{"compound": "Sc3Zn6ReAg8Sn9", "space_group": "Imm2", "method": "ML-DFT-r2SCAN", "E_f [eV per atom]": -0.10}
{"compound": "Ba6La6RhAu6", "space_group": "R-3, no. 148", "method": "ML-DFT (LDA)", "E_f [eV per atom]": -0.53}